Machine-learning estimates for real and hypothetical materials.

Compound	Symmetry	Case	Method	Remark	ε(+/0) − E_v [eV]
BaCdO2	I4_1/amd, tetragonal	F-on-O substitution	ML-r²SCAN with HSE06 band edges	further charges may be stable	2.13
praseodymium oxybromide (PrOBr)	P4/nmm, tetragonal	F-on-O substitution	ML-r²SCAN+rVV10 with HSE06 band edges	further charges may be stable; 4f levels left out	5.31